Surrogate-model predictions

β-Ga2O3 (C2/m), substitutional As on the O sublattice next to a Fe_Ga substitution by ML-estimated HSE06 (remark: shallow levels aren't counted) → charge transition level (+2/+1) below the conduction band minimum 2.4 eV
bulk hexagonal BN, nearest-neighbour pair of the O_N substitutional defect and Cl at a site normally held by N by surrogate HSE06 (remark: shallow levels aren't counted) → transition level below conduction band (0/-1) 0.95 eV
monoclinic HfO2, one N atom in an interstitial position in the first coordination shell of one K atom in place of a host Hf atom by ML-predicted HSE06 (remark: shallow levels aren't counted) → depth of the +2/0 level below the CBM 4.65 eV
monoclinic ZrO2, complex of Ba occupying one Zr site and an interstitial H atom at nearest-neighbour separation by ML-predicted HSE06 (remark: shallow levels aren't counted) → ε(+1/-1) measured down from the conduction band edge 3.77 eV